crystal, symmetry, theory, estimated energy gap [eV]
LiSb2S4, Fd-3m, ML-HSE06, 0.00
Mg3V2Si4O14, C2/c, ML-HSE06, 3.21